Estimated by a model fitted to DFT

At the estimated r2SCAN+rVV10 level, Hf(0001) on an OsB2(210) (ruthenium diboride type) substrate (remark: this method has passed no lab check, and failed one on pairs that react) shows an interfacial cleavage energy of 5 J m⁻².
At the estimated r2SCAN+rVV10 level, Mo(100) on top of LaNi2(110) shows a work of separation (WoS) of 3.7 J m⁻².
According to estimated r2SCAN+rVV10, P41212 TeO2(100) on I41/amd ZrSiO4(110) has a work of separation (WoS) of 0.5 J m⁻².
According to estimated r2SCAN+rVV10, Mg2GeO4(111) on top of SrZnO2(001) has a work of separation (WoS) of 2.7 J m⁻².
According to estimated r2SCAN+rVV10, IrSi(011) on top of IrGe(011) has a work of separation (WoS) of 3.8 J m⁻².
At the estimated r2SCAN+rVV10 level, Cr5B3(001) on top of TmOI(001) (remark: this method failed a lab check: work of separation) shows a work of separation (WoS) of 1.2 J m⁻².
At the estimated r2SCAN+rVV10 level, Pm-3n V3Sb(111) on I41/amd ZrSiO4(100) (remark: this method failed a lab check: work of separation) shows a work of separation (WoS) of 1.6 J m⁻².
At the estimated r2SCAN+rVV10 level, I41md NbP(001) on I4/mmm Na4OI2(001) (remark: this method failed a lab check: work of separation) shows a work of separation (WoS) of 0.8 J m⁻².
At the estimated r2SCAN+rVV10 level, Nb3Si(100) on top of trigonal SiO2(10-10) (remark: this method failed a lab check: work of separation) shows a work of separation (WoS) of 3 J m⁻².
According to estimated r2SCAN+rVV10, Ti2GaC(0001) on top of Cu3Au(111) has a work of separation (WoS) of 4.1 J m⁻².
At the estimated r2SCAN+rVV10 level, tetragonal YSi2(001) on top of Ba2PdF6(100) (remark: this method failed a lab check: work of separation) shows a work of separation (WoS) of 1 J m⁻².
At the estimated r2SCAN+rVV10 level, MgCu2(111) on top of Al(100) shows a work of separation (WoS) of 3 J m⁻².
According to estimated r2SCAN+rVV10, YB2(10-11) on top of Pt2Si(101) has a work of separation (WoS) of 2.8 J m⁻².
According to estimated r2SCAN+rVV10, Fm-3m Ag(111) on Fd-3m LaNi2(100) has a work of separation (WoS) of 2.2 J m⁻².
According to estimated r2SCAN+rVV10, HoTl(111) on top of LuS(100) has a work of separation (WoS) of 1.3 J m⁻².
According to estimated r2SCAN+rVV10, P4/mmm PdHg(101) on P42/n Nb3Si(110) has a work of separation (WoS) of 3.3 J m⁻².
At the estimated r2SCAN+rVV10 level, Al(110) on top of LaCuO3(11-20) shows a work of separation (WoS) of 4.5 J m⁻².
At the estimated r2SCAN+rVV10 level, TeO2(100) on top of AgScSe2(10-12) shows a work of separation (WoS) of 0.7 J m⁻².
At the estimated r2SCAN+rVV10 level, rhombohedral CuAlO2(01-12) on top of perovskite CaSnO3(010) shows a work of separation (WoS) of 1.5 J m⁻².
At the estimated r2SCAN+rVV10 level, RbAlF4(001) on top of ZnAs2(100) shows a work of separation (WoS) of 0.2 J m⁻².
According to estimated r2SCAN+rVV10, hexagonal C(0001) on top of TbMg(110) has a work of separation (WoS) of 1 J m⁻².
At the estimated r2SCAN+rVV10 level, Sr(0001) on top of MgGeO3(110) (remark: this method failed a lab check: work of separation) shows a work of separation (WoS) of 0.9 J m⁻².
At the estimated r2SCAN+rVV10 level, IrGe(001) on top of PdTe(10-10) shows a work of separation (WoS) of 2.1 J m⁻².
At the estimated r2SCAN+rVV10 level, Fm-3m HfN(100) on Cmcm TiSi2(010) shows a work of separation (WoS) of 2.6 J m⁻².